# Machine-learning estimates for possibly hypothetical materials (not first-principles results)

formula  space group  functional  remark  result
lanthanum scandate/La0.5Bi0.5Al0.25Sc0.75O3 interface, pseudomorphic on BaSnO3(001)  -  an ML model of a dielectric-dependent hybrid + spin-orbit coupling  this method failed a lab check  electron barrier from the first layer into the second -1.53 eV
Zn2AuMgLa  Imm2  ML-DFT (r2SCAN)  -  predicted band gap 0.00 eV